Output of a DFT surrogate.

Ag2ZrTe3 (C2/m) by ML-r2SCAN => CBM effective mass 0.93 m0
K2MgMo3O8 (R3m), at a temperature of 300 K by ML-r2SCAN => κ_lat without phonon-isotope scattering 6.5 W/m·K
ScMn2PtNb6 (P1) by ML-r2SCAN => formation energy per atom -0.16 eV atom⁻¹
Cd2Si2GeN5 (P2_1/c) by ML-r2SCAN => r2SCAN-calculated ε_inf 5.54
crystalline SrPtN2–amorphous HfSiO4 interface, with 7 interfacial O atoms per nm² by ML-r2SCAN (remark: a learned potential made the glass; this method failed a lab check) => WF_eff 4.70 eV
lead titanium oxide (Imma) by ML-r2SCAN => bulk modulus 163 GPa
magnesium germanium nitride (Pna2_1) by ML-r²SCAN, without spin-orbit coupling, over all directions => CBM effective mass 0.268 m0
Cd3Ru2O9 (P-1) by ML-r2SCAN => total (electronic + ionic) dielectric constant 15.8
NbB2/Si(110) contact by ML-r²SCAN with HSE06 band edges (remark: this method failed a lab check) => barrier height ΦBn 0.45 eV
Cu4Pt3 (R-3) by ML-r2SCAN => predicted band gap 0.00 eV
Sr2Au2Bi3 (C2/m) by ML-r2SCAN => formation energy per atom -0.59 eV atom⁻¹
Cs6Sc11Pa3Ge2Se18 (Amm2) by ML-HSE06 => predicted band gap 0.00 eV
RbLaS2 (R-3m), (11-20) surface, from the bulk band edges by ML-HSE06 => IP 5.24 eV
amorphous Co57Ru17Ta20Cu6 by ML-r2SCAN (remark: a learned potential made the glass; the modulus is about 15% above a fully relaxed glass's) => tensile modulus 162 GPa
Pb2HfGeO6 (R3m) by ML-r2SCAN (remark: without LO-TO splitting) => highest-frequency Γ mode without LO–TO splitting 801 1/cm
trisodium dithiophosphate (Pbca) by ML-r2SCAN => G 17.1 GPa
Ti(0001) deposited on fluorite-type PbF2(110) by ML-r²SCAN+rVV10 with HSE06 band edges => barrier height ΦBn 2.08 eV
Cu2GaAlSe4 (I-42m) by ML-r2SCAN => high-frequency dielectric constant ε∞ 8.3
Pb(111) deposited on orthorhombic perovskite-type YAlO3(010) by ML-r²SCAN+rVV10 (remark: this method failed a lab check) => reversible work per unit area to separate the interface into two free surfaces 1.20 J/m²
Li2Ge3Ni12 (P4_2/mmc), (102) surface by ML-r2SCAN => work function Φ 4.18 eV
cubic AlAs(110) with a cubic KMgF3(100) overlayer by ML-r²SCAN+rVV10 (remark: this method failed a lab check) => work per unit area to separate the interface into two free surfaces 0.51 J/m²
NbPTe3Se (Pmm2) by ML-r²SCAN+rVV10 => formation energy per atom -0.30 eV atom⁻¹
BaPr2CuIrO8 (Pmn2_1) by ML-r2SCAN (remark: without LO-TO splitting) => highest-frequency Γ mode without LO–TO splitting 708 1/cm
P42/nmc Nb4O5(100) on Fm-3m Li3Sb(110), fit 2 by ML-r²SCAN+rVV10 with HSE06 band edges (remark: this method failed a lab check) => barrier height ΦBn 0.49 eV
Zr3Ag–amorphous HfO2 interface by ML-r2SCAN (remark: a learned potential made the glass; this method failed a lab check) => WF_eff 3.52 eV
Rh3Ru on amorphous ZrO2 by ML-r2SCAN (remark: a learned potential made the glass) => unrelaxed interfacial separation energy per unit area 1.82 J/m²
VFe14Cu7Ni15 (Pbcm) by ML-r2SCAN => formation energy per atom -0.04 eV atom⁻¹
Li2BaTe2O8 (Cm), (010) surface by ML-r2SCAN => surface energy 0.67 J/m²
Cs3Sc(BO3)2 (P-3m1) by ML-r2SCAN => hole effective mass 2.25 m0
melt-quenched amorphous SiAlYOxNy (Si:Al:Y = 56:33:11, O:N = 94:6) by ML-HSE06 (remark: a learned potential made the glass) => predicted Eg including tail states 5.13 eV
Ca3Nb3Al5Zn6N16 (P1) by ML-r2SCAN => formation energy per atom -1.03 eV atom⁻¹
strontium magnesium tantalate (P2_1/c), (010) surface by ML-r2SCAN => surface energy 1.31 J/m²